Machine-learning estimates, not calculations

1. HfO2 (Pca21, orthorhombic), O-vacancy-assisted migration of O-site As, polar orthorhombic, q = +1: ML-r²SCAN migration barrier 2.2 eV
2. SiC (P63mc, hexagonal), diffusion of interstitial As, 4H, q = -1: surrogate HSE migration barrier 1.76 eV